Estimates from a network trained on simulations (not calculations)

KNaPb2Cl6 in R3, (11-23) surface by ML-r2SCAN+rVV10 -> VBM depth below vacuum 6.47 eV
orthorhombic Ru₂Ge₃ in Pbcn, #60, (0 1 0)-oriented surface by ML-DFT (r2SCAN) -> surface energy γ 1.86 J m⁻²
tetragonal Sc₂AuAl in P4/mmm, #123 by ML-DFT (r2SCAN) -> formation energy -0.66 eV atom⁻¹
amorphous Co52La48 oxide by ML-DFT (r2SCAN) (remark: a learned potential made the glass) -> low-frequency dielectric constant 20.0
tetragonal Li₂CN₂ in I4/mmm, #139, Coᵢ center by an ML model of the study of a defect (r2SCAN, against HSE06's band edges) (remark: further charges may be stable) -> defect formation energy (DFE) with E_F at the center of the band gap, under defect-favoring growth conditions 3.94 eV
monoclinic Li₃U₃Cu₂AgS₉ in Cc, #9 by ML-DFT (r2SCAN) -> elastic shear modulus 25.0 GPa
P63/mmc LiNbO2(0001) on Fddd Ag2SO4(001) by ML-r2SCAN+rVV10 with HSE06 band edges -> valence band lineup (LiNbO₂ measured from Ag₂SO₄) 2.29 eV
trigonal Sc₁₃Nb₄Al₄Ga₂Sn in P3m1, #156 by ML-DFT (r2SCAN) -> formation energy -0.35 eV atom⁻¹